Estimates from a network trained on simulations for known or invented materials (not first-principles results).

| formula | space group | system | functional | remark | result |
|---|---|---|---|---|---|
| Cu6CrO8Br | Fm-3m | - | ML-r²SCAN+U | - | B_0 162 GPa |
| MgSc₂S₄(100)/Cu₂CdSiTe₄(001) heterojunction | - | - | ML-r²SCAN+rVV10 with HSE06 band edges | - | hole barrier from MgSc₂S₄ into Cu₂CdSiTe₄ -1.95 eV |
| Ag₇SbSe₆ | R3 | - | ML-r²SCAN | - | bulk resistivity at room temperature 112 μΩ-cm |
| BaSr₂Ga₆Ge₆ | Pm | - | ML-r²SCAN | - | bulk resistivity at room temperature 97 μΩ-cm |
| MoS₂ monolayer in contact with Nb(100) | - | - | ML-r²SCAN+rVV10 with HSE06 band edges | this method failed a lab check | n-type Schottky barrier height 0.85 eV |
| ZrCd3Sn2P6 | C2 | Cd migration by the vacancy mechanism, charge: 2, path: the easiest | ML-r²SCAN on a learned potential's paths | - | diffusion barrier 0.94 eV |
| SrRu₂O₆ | P6₃/mcm | (0001) face | ML-r²SCAN+rVV10 | - | E_vac − E_VBM 3.56 eV |
| Hf₆CrAs₂ | P6̄2m | (112̄1) face | ML-r²SCAN | - | E_vac − E_F 3.75 eV |